Estimates, from a fitted model

For each compound: ML-estimated average atomic volume [Å³]; ML-estimated modulus of compression [gigapascals]; ML-estimated Debye temperature [K]; ML-estimated Young's modulus [gigapascals]; ML-estimated melting point [kelvins]
Li2Ca2Nb3B3O15 = 11.07, 100, 536, 140, 1584
Eu4Er2H6Cl3O10 = 13.09, 70, 314, 90, 1271
Se3F2 = 21.6, 16, 166, 22, 439
Hf0.95Zr0.05BeGe = 14.86, 140, 433, 240, 2119
GaCoC2Na3F5 = 13.43, 46, 357, 57, 875
Cr10Ag6S33 = 18.21, 59, 288, 73, 1143
Fe2MgO6 = 10.08, 120, 578, 180, 1274
SrCeBr4 = 32.1, 28, 169, 31, 1061
Au2F12MgO8S4 = 14.86, 13, 181, 18, 400
LiZrAuN = 13.55, 130, 304, 160, 1586
Cs2Ge3(BiS5)2 = 27.5, 20, 187, 32, 976
RbICl4 = 32.2, 10, 126, 13, 485
Li3GaB4O9 = 9.59, 54, 571, 100, 1124
ZnLiPt2 = 13.54, 170, 290, 170, 1530
CsSb0.3B2.7H2O5F2 = 13.36, 20, 270, 32, 739
GaPd5O = 13.81, 170, 302, 160, 1401
K2LiAlCr3O12 = 14.83, 33, 361, 49, 977
Na3WIO4 = 19.22, 30, 231, 37, 1069
Cs3Tb3Pr2Er6S18 = 26.6, 54, 243, 72, 1871
Rb2Ba2Be3F12 = 14.93, 36, 291, 50, 975
Ta2Tl4Te11 = 32.6, 21, 116, 25, 865
In4Ti5Ni3 = 16.73, 120, 349, 160, 1374
Sm3Ag4In4 = 23.0, 70, 223, 90, 1280
Rb3Ga2Cl5 = 31.7, 14, 156, 18, 543